Q: What does ML-r²SCAN+rVV10 give for rhombohedral Ba3BiLaS6 (R-3c) (evaluated at temperature T = 300 K)?
A: The isotopically pure lattice thermal conductivity is 1.37 W/(m K).

Task: estimate the ML-r²SCAN+U result for tetragonal CuFe3Mn3O38Ta12 (P-4m2).
Answer: bulk modulus 205 GPa

Q: What does ML-HSE give for the H interstitial in monoclinic I6K2Te (P21/c) (remark: further charges may be stable)?
A: The transition level above valence band (+1/0) is 1.24 eV.

Q: What does an ML model of a dielectric-dependent hybrid + spin-orbit coupling give for the LaScO3/SrHf0.5Ti0.5O3 interface, coherently strained to (001)-oriented PbZr0.75Sn0.25O3 (remark: this method failed a lab check)?
A: The hole barrier from the first layer into the second is 0.06 eV.

Task: estimate the ML-HSE06 + spin-orbit coupling result for the In0.125Ga0.875As0.8125P0.1875/GaPSb (Sb content 31.25%) interface, coherently strained to (001)-oriented InP (remark: this method failed a lab check).
Answer: electron barrier from the first layer into the second 0.35 eV

Q: What does ML-r²SCAN+rVV10 with HSE06 band edges give for Fm-3m Pd(100) on I-42d CuGaS2(110) (remark: this method failed a lab check)?
A: The electron barrier is 1.09 eV.

Q: What does ML-r²SCAN+rVV10 give for monoclinic C2H8N6NiS2 (P21/c)?
A: The shear modulus is 9.0 GPa.

Q: What does ML-HSE06 + spin-orbit coupling give for the InGaP (In content 31.25%)/GaAsP (P content 12.5%) interface, coherently strained to (001)-oriented GaAs (remark: this method failed a lab check)?
A: The hole barrier from the first layer into the second is -0.36 eV.

Q: What does ML-r²SCAN with hybrid band edges give for a film of amorphous Mg0.5Si0.5O1.09N0.27 on WSe2 monolayer (remark: a learned potential made the glass; this method failed a lab check)?
A: The electron barrier is 2.12 eV.

Q: What does ML-r²SCAN+rVV10 give for orthorhombic ordered Cs2LiSr0.25Ca0.75S4 (Cmm2)?
A: The mean electron effective mass is 0.80 m_e.

Q: What does ML-r²SCAN give for rhombohedral Li4S8Ti3 (R-3m)?
A: The electronic permittivity by r2SCAN is 11.1.

Task: estimate the ML-r²SCAN+rVV10 with HSE06 band edges result for the PtTe/SnSe monolayer contact (remark: this method failed a lab check).
Answer: electron barrier 1.23 eV